formula  symmetry  method  conduction band spin-splitting energy [meV]
Cu3InGa7AlAs6S6  Pmm2  ML-r2SCAN + SOC  0.0
Cs3OBr  P63/mmc  ML-r2SCAN + SOC  0.0
HfNiSn  F-43m  ML-r2SCAN + SOC  0.2
ZnNiB2O5  P-1  ML-r2SCAN + SOC  0.0
SrSnSi2O7  C2  ML-r2SCAN + SOC  0.0
CsNaZrCl6  P-31c  ML-r2SCAN + SOC  0.0
AgAl5Se8  P-42m  ML-r2SCAN + SOC  0.1
K2BaBe2Se4  C2/m  ML-r2SCAN + SOC  0.0